Estimated by a model fitted to DFT

Q: What does ML-estimated r2SCAN+rVV10 give for Ag3Sn (100) [Pmmn] deposited on Cu3Al (100) [Pmmn]?
A: The work of separation per unit area is 2.14 J/m^2.

Task: estimate the ML-estimated r2SCAN+rVV10 result for Cu6Sn5 (001) [C2/c] deposited on Ni (111) [Fm-3m].
Answer: work of separation per unit area 2.92 J/m^2

Q: What does ML-estimated r2SCAN+rVV10 give for Cmcm NbB(111) on Pm-3m VTc(110)?
A: The work of separation per unit area is 5.09 J/m^2.

Q: What does ML-estimated r2SCAN+rVV10 give for Co (111) [Fm-3m] deposited on TiO2 (110) [P4_2/mnm] (remark: this method failed a lab check: work of separation)?
A: The work of separation per unit area is 1.29 J/m^2.